Machine-learning estimates, not calculations

1. Fm-3m VN(100) on P21/c Ca3WO6(001): estimated r2SCAN+rVV10 (remark: this method failed a lab check: work of separation) work of separation 1.4 J/m²
2. Pm-3m PrB6(111) on Fm-3m Au(100): estimated r2SCAN+rVV10 work of separation 1.9 J/m²
3. P4/mmm BaNb7O9(001) on Im-3m Ir3Ge7(110): estimated r2SCAN+rVV10 work of separation 1.1 J/m²
4. hexagonal C(0001)/CaAgAs(10-10): estimated r2SCAN+rVV10 (remark: this method failed a lab check: work of separation) work of separation 0.5 J/m²
5. GdNbO4(010)/HfS2(0001): estimated r2SCAN+rVV10 work of separation 0.2 J/m²
6. CoB(110)/InSbS3(001): estimated r2SCAN+rVV10 (remark: this method failed a lab check: work of separation) work of separation 1.5 J/m²
7. ThGe(100)/RuB2(001): estimated r2SCAN+rVV10 work of separation 2.9 J/m²
8. cubic La2O3(110)/AlInP2(100) [zincblende (110)]: estimated r2SCAN+rVV10 work of separation 2 J/m²
9. P4/mmm MnIr(112) on P6/mmm VB2(10-11): estimated r2SCAN+rVV10 work of separation 3.8 J/m²
10. Mo5Ge3(101)/SrAg5(11-21): estimated r2SCAN+rVV10 work of separation 2.5 J/m²
11. RhTe(10-10)/KMgF3(100): estimated r2SCAN+rVV10 (remark: this method failed a lab check: work of separation) work of separation 0.2 J/m²
12. Rh(001)/Mo-terminated Mo3Si(001) (A15 type) interface: estimated r2SCAN+rVV10 (remark: this method has passed no lab check, and failed one on pairs that react) work of separation 5.4 J/m²
13. Nb2B3(010)/LiZnN(110): estimated r2SCAN+rVV10 (remark: this method failed a lab check: work of separation) work of separation 3.4 J/m²
14. V(111)/Ho2O2Se(0001): estimated r2SCAN+rVV10 (remark: this method failed a lab check: work of separation) work of separation 2.3 J/m²
15. HgPo(100)/Si(100): estimated r2SCAN+rVV10 (remark: this method failed a lab check: work of separation) work of separation 1.5 J/m²
16. Ir(110)/PtSb(10-10): estimated r2SCAN+rVV10 work of separation 3 J/m²